Q: What does ML-DFT (r2SCAN) give for trigonal zinc cobalt germanide Zn4Co7Ge2 [P31m]?
A: The ρ0λ product is 16.3 ×10⁻¹⁶ Ω m².

Task: estimate the ML-r2SCAN with spin–orbit coupling result for monoclinic thallium aluminum selenide TlAlSe2 [C2/c].
Answer: bandgap (r2SCAN, SOC included) 1.55 eV

Q: What does ML-r2SCAN+rVV10 give for Pm-3m BaZrO3(100) on Pmn21 Cu3PSe4(110)?
A: The closest atomic contact across the interface is 1.92 Å.

Task: estimate the ML-DFT (r2SCAN) result for monoclinic Th2Zr3Co3Ni5C [Pm].
Answer: modulus of elasticity 131 GPa

Q: What does ML-HSE06 with spin–orbit coupling give for the CdTe/CdSe0.0625Te0.9375 heterojunction on Zn0.375Cd0.625Te(001)?
A: The predicted band gap of CdTe is 1.23 eV.

Task: estimate the ML-DFT (r2SCAN) result for triclinic PrMn2AgGeCN2 [P-1].
Answer: elastic constant C66 44.7 GPa

Q: What does ML-r2SCAN+rVV10 give for TiCu3P2 [P21/m]?
A: The energy of the lowest-lying plasmon is 19.3 eV.

Task: estimate the ML-DFT (r2SCAN) result for monoclinic copper manganese sulfide CuMn2S4 [P2/m] (remark: probably metallic, and in good metals electrons carry most of the heat).
Answer: minimum lattice thermal conductivity κ_min 0.91 W/m-K

Q: What does ML-DFT (r2SCAN) give for orthorhombic potassium sodium vanadium oxide K2NaV3O9 [Pnnm]?
A: The ωLO,max is 1057 1/cm.

Q: What does ML-DFT (r2SCAN) give for triclinic Sr4In8NiBi2Pb3Au6 [P1]?
A: The lowest free-carrier plasma energy is 2.22 eV.

Task: estimate the ML-r2SCAN+rVV10 and r2SCAN result for orthorhombic MgSnNP [I212121].
Answer: dimensionless Fröhlich hole–phonon coupling constant 0.57

Task: estimate the ML-r2SCAN shifted to the HSE06 gap result for tetragonal radium calcium aluminum fluoride RaCaAl2F10 [I4/mmm].
Answer: V-number 117